Estimates for ideal, clean interfaces

{"formula": "NbGe2 (10-10) on Cu (110)", "xc": "ML-estimated r²SCAN+rVV10", "ideal work of separation [J/m^2]": 2.85}
{"formula": "Fe3Si (100) on CsCl (100)", "xc": "ML-estimated r²SCAN+rVV10", "remark": "this method failed a lab check: work of separation", "ideal work of separation [J/m^2]": 0.65}
{"formula": "PtSn2 (110) on hexagonal NbN (10-10)", "xc": "ML-estimated r²SCAN+rVV10", "ideal work of separation [J/m^2]": 0.83}
{"formula": "CoAl (110) deposited on Sn-terminated Ti2SnC (0001)", "xc": "ML-estimated r²SCAN+rVV10", "remark": "this method has passed no lab check, and failed one on pairs that react", "ideal work of separation [J/m^2]": 2.68}
{"formula": "Ra (100) on TaN (10-11) (P-62m)", "xc": "ML-estimated r²SCAN+rVV10", "ideal work of separation [J/m^2]": 1.36}
{"formula": "CrSb (10-10) on ZnAl2O4 (110)", "xc": "ML-estimated r²SCAN+rVV10", "remark": "this method failed a lab check: work of separation", "ideal work of separation [J/m^2]": 1.25}
{"formula": "P6/mmm AlB2(0001) on P63/mmc Os(10-11)", "xc": "ML-estimated r²SCAN+rVV10", "ideal work of separation [J/m^2]": 5.45}
{"formula": "TiGe2 (010) on PrB6 (111)", "xc": "ML-estimated r²SCAN+rVV10", "ideal work of separation [J/m^2]": 1.6}
{"formula": "Pnma PtSi(011) on P63/mmc Zr3Al3C5(0001)", "xc": "ML-estimated r²SCAN+rVV10", "ideal work of separation [J/m^2]": 2.84}
{"formula": "Ni (111) on NiSi (001)", "xc": "ML-estimated r²SCAN+rVV10", "ideal work of separation [J/m^2]": 3.88}
{"formula": "Ti5Te4 (100) on tetragonal ZrO2 (100)", "xc": "ML-estimated r²SCAN+rVV10", "remark": "this method failed a lab check: work of separation", "ideal work of separation [J/m^2]": 0.78}
{"formula": "Na (100) on Co2FeSi (100)", "xc": "ML-estimated r²SCAN+rVV10", "ideal work of separation [J/m^2]": 1.5}